Neural-network predictions for known or invented materials (not first-principles results).

With ML-r2SCAN meta-GGA, we obtain for Na₂Ir₂PtS₆ [#162] a G-modulus of 29.8 GPa.
With ML-r²SCAN+U, we obtain for CsCrV₂O₇ [#155] a bulk modulus B of 63 GPa.